Surrogate-model predictions

According to estimated r2SCAN+rVV10, Al3Sc(111) on ScPO4(100) (zircon structure) (remark: this method failed a lab check: a work of adhesion's change between two substrates) has a work of separation W$_{sep}$ of 0.67 J/m2.
At the estimated r2SCAN+rVV10 level, Pm-3m ThRh3(110) on I4/mmm Sr4As2O(001) (remark: this method failed a lab check: work of separation) shows a work of separation W$_{sep}$ of 2.14 J/m2.
According to estimated r2SCAN+rVV10, cubic NaF(100) with a hexagonal LaCu$_2$(10-10) overlayer (remark: this method failed a lab check: work of separation) has a work of separation W$_{sep}$ of 0.45 J/m2.
According to estimated r2SCAN+rVV10, cubic ZrRh$_3$(100) with a hexagonal Ti(10-10) overlayer has a work of separation W$_{sep}$ of 5.67 J/m2.